A machine-learned model estimated all of the following values to approximate the stated functional; they are not calculations or measurements. Some random noise has been added.

System: the Cl_i defect sitting between the Ti₃Sb (relaxed from COD 1531827) film and the SiGe(100) surface (remark: an idealized interface); functional: ML-predicted r²SCAN; segregation energy (final minus initial energy as the dopant leaves the semiconductor interior for the best interface site): -3.8 eV.
Entry for selenium at a site normally held by Si where GdSi₂ meets Si(100) (remark: an idealized interface): ML-predicted r²SCAN segregation energy (dopant energy at the best interface site minus that inside the semiconductor) = about -2.3 eV.
The ML-predicted r²SCAN data give the dopant segregation energy (best interface site relative to the semiconductor interior, negative if the interface is preferred) for one boron atom in place of a host Ge atom at the interface of Ge(100) with an overlayer of NbN (remark: an idealized interface) as 0.41 eV.
The ML-predicted r²SCAN best-site segregation energy for an interstitial niobium atom at the boundary between Si(100) and a film of NbCrN (remark: an idealized interface) is about -2.62 eV.
Evaluating the dopant segregation energy for an interstitial sulfur atom at the W (bcc)/Ge(110) interface (remark: an idealized interface) with ML-predicted r²SCAN gives -4.19 eV.
ML-predicted r²SCAN solute segregation energy (energy with the dopant at its preferred interface site less that with it in the semiconductor) for hafnium at an interstitial site where Nb₄N₅ meets Si(100) (remark: an idealized interface): -4.1 eV.
If you need the bulk-to-interface transfer energy (dopant energy at the best interface site minus that in the semiconductor) for a substitutional selenium atom at the interface that Ge(100) forms with MoNi₄ (remark: an idealized interface), ML-predicted r²SCAN gives -2.3 eV.
The ML-predicted r²SCAN value of the minimum segregation energy (interface minus semiconductor interior, at the most favourable site) for phosphorus occupying one Ge site where Ni₂Si (Co2Si type) meets Ge(110) (remark: an idealized interface) is -1.84 eV.
Estimated segregation energy (negative when the best interface site is more stable than a site inside the semiconductor) for carbon at a site normally held by Si at the plane of contact between TaB₂ (AlB2 type) and Si(100) (remark: an idealized interface) (ML-predicted r²SCAN): about -0.40 eV.
The table lists the ML-predicted r²SCAN segregation energy (dopant energy at the best interface site minus that inside the semiconductor) for an interface between Au₃Zn (relaxed from COD 1510522) and Si(111) containing substitutional phosphorus (remark: an idealized interface) as about -0.76 eV.
In the case of substitutional nitrogen located at the SiGe(100)/IrSi boundary (remark: an idealized interface), the dopant segregation energy (positive if the dopant prefers the semiconductor interior to every interface site) from ML-predicted r²SCAN is -1.45 eV.
The ML-predicted r²SCAN result for the segregation energy per atom (most stable interface position minus a position inside the semiconductor) of an interstitial chlorine atom in the interfacial region of Cr (bcc)/Si(100) (remark: an idealized interface) is -1.45 eV.
The segregation energy (negative when the best interface site is more stable than a site inside the semiconductor) that ML-predicted r²SCAN assigns to sulfur occupying one Si site in the interfacial region of amorphous Al₀.₆Ti₀.₄O₁.₇/Si(100) (remark: an idealized interface; a learned potential made the glass) is about -1.6 eV.
For the Hf₅Ge₃/Si(111) heterointerface hosting an interstitial hydrogen atom (remark: an idealized interface), we find the ML-predicted r²SCAN interface segregation energy (referenced to the dopant inside the semiconductor, negative if the best interface site attracts it) to be -1.46 eV.
We report the ML-predicted r²SCAN segregation energy (final minus initial energy as the dopant leaves the semiconductor interior for the best interface site) for La on Si(110) with ruthenium at an interstitial site at the interface (remark: an idealized interface) as -2.5 eV.
Q: What is the ML-predicted r²SCAN bulk-to-interface segregation energy for an interface between Fe and Ge(110) containing the Cu_i defect (remark: an idealized interface)? A: -1.63 eV.
Note on an interface between amorphous Hf₂La₂O₇ and Si(100) containing oxygen at an interstitial site (remark: an idealized interface; a learned potential made the glass): dopant segregation energy with ML-predicted r²SCAN is -1.0 eV.
